Predictions of a model fitted to DFT for possibly hypothetical materials (not first-principles results).

Q: What does ML-r²SCAN give for YHf2C2(001) surface (P4/nmm)?
A: The work function is 3.1 eV.

Task: estimate the ML-r²SCAN result for amorphous Ta53Ga47 oxide (remark: a learned potential made the glass).
Answer: formation energy E_f -2.7 eV per atom

Task: estimate the ML-r²SCAN result for Ga2PdZnTe5(1-10) surface (P1).
Answer: surface energy 0.3 J m⁻²

Q: What does ML-r2SCAN+rVV10 give for BiK3Te2Se3(010) surface (Pca21)?
A: The ionization energy is 4.1 eV.

Task: estimate the ML-r2SCAN+rVV10 with HSE06 band edges result for a Ca vacancy in Pb2CdCaSe4 (P2/m) (remark: further charges may be stable).
Answer: E(0/1-) - E_VBM 0.0 eV

Task: estimate the ML-r²SCAN result for InLa2N3 (C2/c).
Answer: compression modulus 111 GPa

Q: What does an ML model of the study of a defect (r2SCAN, against HSE06's band edges) give for a Li-for-Mg substitution in MgS2O6·6H2O (P-1) (remark: further charges may be stable)?
A: The defect formation energy for a midgap Fermi level, minimized over the allowed atomic chemical potentials is -0.4 eV.

Task: estimate the ML-r2SCAN+rVV10 result for Ni3K2Se4 (Fddd) (remark: without LO-TO splitting).
Answer: highest phonon wavenumber at q = 0 (without LO–TO splitting) 290 cm⁻¹

Q: What does ML-r²SCAN give for Y6SiSb(100) surface (P2)?
A: The work function is 3.0 eV.

Q: What does ML-r2SCAN+rVV10 give for 1L bismuth oxybromide/palladium(110)?
A: The unrelaxed work of separation W_sep is 0.8 J m⁻².

Task: estimate the ML-r²SCAN result for Pt4NiV (C2/m).
Answer: plasma frequency 4.1 eV

Q: What does ML-r2SCAN+rVV10 with HSE06 band edges give for P3121 Te(10-10) on R-3m TlBiS2(0001)?
A: The valence band lineup (film measured from the substrate) is -0.1 eV.

Q: What does ML-r²SCAN give for Zn2MnNb3C (Fd-3m)?
A: The plasma frequency is 1.8 eV.

Task: estimate the ML-r²SCAN result for PtNb6Rh2 (C2/m).
Answer: estimated band gap 0.0 eV

Task: estimate the ML-HSE06 result for the (110) surface of Sr2Al2Ga4SiO13 (C2/c) (from the bulk band edges).
Answer: ionization energy 8.0 eV

Task: estimate the ML-HSE06 + spin-orbit coupling result for Zn0.9375Mg0.0625Se/GaAs on GaP(001) (remark: this method failed a lab check).
Answer: conduction band lineup (second layer measured from the first layer) 0.0 eV

Task: estimate the ML-r²SCAN result for Sn4Mg4Ba3(013) surface (Immm).
Answer: N adsorption energy (r2SCAN) -0.2 eV

Task: estimate the ML-r²SCAN result for Ag3NdTe3 (R-3).
Answer: CBM effective mass 0.4 m₀

Task: estimate the ML-r2SCAN with HSE06 band edges result for an Y-for-S substitution in LaPS (Pnma) (remark: further charges may be stable).
Answer: E(0/1-) - E_VBM 0.8 eV

Q: What does ML-r2SCAN+rVV10 give for Ru(0001) on OsB2(210) (ruthenium diboride structure) (remark: this method failed a lab check)?
A: The work of interfacial separation per unit area is 4.2 J m⁻².

Task: estimate the ML-r2SCAN+rVV10 result for HoTlTe4(101) surface (P4/nbm) (remark: 4f levels left out).
Answer: ionization energy 4.6 eV

Q: What does ML-r²SCAN give for amorphous Hf81Si9Ta5Bi5 oxide (remark: a learned potential made the glass)?
A: The static k value is 18.

Q: What does ML-r2SCAN+rVV10 with HSE06 band edges give for the body-centered cubic sodium(100)/chalcopyrite CuBS2(103) contact (remark: this method failed a lab check)?
A: The Φ_Bn is 1.0 eV.

Task: estimate the ML-r2SCAN+rVV10 result for HfTl2Se3 (P21/m).
Answer: ΔE_f -1.0 eV per atom